ML-DFT-r2SCAN gives a (001)-oriented surface of Sr2CaPu2S2O5 (Pm) an ionization energy of 4.09 eV.

ML-DFT-r2SCAN gives a (010)-oriented surface of C20H15N2OP (P-1) an ionization energy of 5.31 eV.

ML-DFT-r2SCAN predicts that the (100) surface of Cs7Na3In3GeSbBr24 (Fm-3m) has an ionization energy of 5.26 eV.

ML-DFT-r2SCAN predicts that the (310) surface of Ca3Ce2ThN6 (C2/m) has an ionization energy of 3.27 eV.

ML-DFT-PBEsol predicts that a (101)-oriented surface of strontium gallate (Pnma) has an ionization energy of 5.77 eV.

ML-DFT-r2SCAN predicts that a (100)-oriented surface of CaBiZnVO6 (Pnma) has an ionization energy of 6.84 eV.

ML-DFT-r2SCAN predicts that the (011) surface of K3GdV2O8 (P21/m) has an ionization energy of 5.32 eV.

ML-DFT-r2SCAN predicts that a (010)-oriented surface of BaAlGaTe4 (Cmc2_1) has an ionization energy of 4.82 eV.